Machine-learning estimates, not calculations

Task: estimate the ML-estimated r2SCAN+rVV10 result for F-43m YPtSb(110) on P42/mnm ZnF2(110).
Answer: work of separation 1.32 J/m²

Q: What does ML-estimated r2SCAN+rVV10 give for Pm3̄m SrHg(110) with a R3̄c LaCuO₃(101̄4) overlayer?
A: The work of separation is 2.92 J/m².

Task: estimate the ML-estimated r2SCAN+rVV10 result for C2/c SrSiO3(11-1) on Pnma YAlO3(001).
Answer: work of separation 0.86 J/m²

Q: What does ML-estimated r2SCAN+rVV10 give for Fm3̄m ScAs(100) with a P6₃22 Ni₃N(0001) overlayer?
A: The work of separation is 2.77 J/m².

Q: What does ML-estimated r2SCAN+rVV10 give for Fm3̄m PtIn₂(111) with a Pm3̄n Mo₃Si(111) overlayer?
A: The work of separation is 2.73 J/m².

Task: estimate the ML-estimated r2SCAN+rVV10 result for the TiN(001)/N-ended MoN(112̄0) interface (remark: this method has passed no lab check, and failed one on pairs that react).
Answer: work of separation 1.65 J/m²

Task: estimate the ML-estimated r2SCAN+rVV10 result for P4/nmm WO₃(001) with a P3̄1m CaSb₂O₆(101̄2) overlayer.
Answer: work of separation 0.7 J/m²

Task: estimate the ML-estimated r2SCAN+rVV10 result for the Sb(0001)/B-ended TiB₂(0001) interface (remark: this method has passed no lab check, and failed one on pairs that react).
Answer: work of separation 1.4 J/m²

Task: estimate the ML-estimated r2SCAN+rVV10 result for P-421c Pd4S(110) on P21/c MoO2(100).
Answer: work of separation 1.73 J/m²

Task: estimate the ML-estimated r2SCAN+rVV10 result for Pm-3n Mo3Si(111) on Fd-3m Si(111) (remark: this method failed a lab check: work of separation).
Answer: work of separation 4.28 J/m²

Q: What does ML-estimated r2SCAN+rVV10 give for the Li(110)/CaO(001) interface (remark: this method failed a lab check: a work of adhesion's change between two substrates)?
A: The work of separation is 0.72 J/m².

Task: estimate the ML-estimated r2SCAN+rVV10 result for Fm3̄m ZrN(100) with a R3̄m HgIn(011̄2) overlayer.
Answer: work of separation 1.4 J/m²